InAs/Al0.3125Ga0.6875As0.625P0.375 interface, pseudomorphic on GaAs(001) by ML-HSE06 + SOC (remark: this method failed a lab check) → conduction band step from InAs to Al0.3125Ga0.6875As0.625P0.375 0.9 eV
Nb3Pb/4H-SiC(000-1) by ML-r2SCAN with HSE06 band edges (remark: this method failed a lab check) → electron barrier height 1.7 eV
MgCd2ZnTe4 (I-4) by ML-r2SCAN+rVV10, quasi-harmonic to first order → direction-averaged linear expansion coefficient α_L(300 K) computed with the r2SCAN functional 6 ppm/°C
orthorhombic Al2TiO5(010) contacted by tetragonal Mo2N(101) by ML-r2SCAN+rVV10 with HSE06 band edges (remark: this method failed a lab check) → electron barrier height 0.6 eV
AlTaWO7 (P-1) by ML-r2SCAN+rVV10 → average electron effective mass 1.9 m0
La3V3Cr3Si8Pd20 (R32) by ML-r2SCAN → heat of formation -0.6 eV per atom
LuScPt2Sb2 (P-4m2), neutral Pt vacancy, Pt-rich by ML-r2SCAN+rVV10 → defect formation energy 2.1 eV
Ni4Nb2O9 (Pbcn), Ni migration by the interstitial mechanism, charge: 3, path: the easiest by ML-r2SCAN+U on a learned potential's paths → migration energy 1.8 eV
Co2CuGe3 (P21), (001) surface by ML-r2SCAN → vacuum work function 4.6 eV
a-Fe77Co7B16 (at.%) by ML-r2SCAN (remark: a learned potential made the glass; the modulus is about 15% above a fully relaxed glass's) → elastic modulus 167 GPa
Sr3LaHfTaO9 (P21/c), (20-1) surface by ML-r2SCAN → E_surf 1.1 J/m2
monolayer HfSe2 on Ru(10-11) by ML-r2SCAN+rVV10 → work of adhesion W_adh for rigid separation 1.5 J/m2
CaBaFe2In4 (Amm2) by ML-r2SCAN → modulus of elasticity in shear 24 GPa
Ca8Mg2BiPd2Ru10 (P1) by ML-r2SCAN → heat of formation -0.2 eV per atom
K4Ca4Sc3TlCl22 (Fmm2) by ML-r2SCAN+rVV10 → average electron effective mass 11 m0
SbPO4 (P21/m), F on O's site by ML-HSE06 (remark: further charges may be stable) → (+1/0) thermodynamic transition level above the valence band edge 3.6 eV
ordered GeSe0.5S1.5 (Cm) by ML-HSE06 → predicted bandgap energy 2.7 eV
melt-quenched amorphous Co30Zr27C43 (at.%, mass density 2.234 g cm⁻³) by ML-r2SCAN+rVV10 (remark: a learned potential made the glass) → elastic modulus 180 GPa
La0.5Bi0.5GaO3/Sr0.5Pb0.5ZrO3 interface, pseudomorphic on BaSnO3(001) by an ML model of a dielectric-dependent hybrid + SOC (remark: this method failed a lab check) → conduction band step from La0.5Bi0.5GaO3 to Sr0.5Pb0.5ZrO3 0.8 eV
ErGa2/AlN(000-1) by ML-r2SCAN → areal energy density of the interface 1.7 J/m2
tetragonal Ga2AsP(100) [zincblende (110)]/cubic ZnGa2O4(110), coincidence cell 2 by ML-r2SCAN+rVV10 with HSE06 band edges → valence band step from ZnGa2O4 to Ga2AsP 3.1 eV
Ca2PdF4 (I4/mmm) by ML-GW (G0W0 from HSE06) → predicted bandgap energy 3.1 eV
Sr3Co3(TeO6)(TaO4)2 (P321) by ML-r2SCAN+U → average electron effective mass 1.1 m0
Al3HgAs7 (10-11) (R-3c) by ML-r2SCAN+rVV10 → E_vac − E_VBM 5.1 eV